Estimates for ideal, clean interfaces

Task: estimate the ML-estimated r2SCAN+rVV10 result for Im-3m Ta(110) on R-3c AlF3(0001) (remark: this method failed a lab check: work of separation).
Answer: work of separation 1.22 J/m²

Q: What does ML-estimated r2SCAN+rVV10 give for P63/mmc Zr(10-10) on Pnma Ca2SiO4(110) (remark: this method failed a lab check: work of separation)?
A: The work of separation is 1.09 J/m².

Q: What does ML-estimated r2SCAN+rVV10 give for Fm-3m Cu(100) on Pm-3m YZn(110)?
A: The work of separation is 2.93 J/m².

Q: What does ML-estimated r2SCAN+rVV10 give for niobium phosphide (001) covered by Mo3Ge(100)?
A: The work of separation is 5.09 J/m².